Estimates for ideal, clean interfaces

[ML-estimated r2SCAN+rVV10] P4/mmm TiAlN2(001) [rock salt (100)] on Fm-3m GeTe(100) (remark: this method failed a lab check: work of separation): ideal work of separation (W_sep) = 1.49 J/m²
[ML-estimated r2SCAN+rVV10] R-3m PdCoO2(0001) on P63/mmc MnAs(10-11): ideal work of separation (W_sep) = 3.62 J/m²
[ML-estimated r2SCAN+rVV10] YAg (110) on a NbB2 (11-20) substrate: ideal work of separation (W_sep) = 3.14 J/m²
[ML-estimated r2SCAN+rVV10] interface between Sr (001) and SiO2 (0001) (quartz structure) (remark: this method failed a lab check: a work of adhesion's change between two substrates): separation work = 0.32 J/m²
[ML-estimated r2SCAN+rVV10] TaIr3 (100) on a Ti (10-10) substrate: ideal work of separation (W_sep) = 5.99 J/m²
[ML-estimated r2SCAN+rVV10] Pd4S (110) on a CoGe (001) substrate: ideal work of separation (W_sep) = 3.41 J/m²
[ML-estimated r2SCAN+rVV10] Cu (111) on a Li (100) substrate: ideal work of separation (W_sep) = 1.97 J/m²
[ML-estimated r2SCAN+rVV10] Pd (100) on a Mo3B2 (100) substrate: ideal work of separation (W_sep) = 4.68 J/m²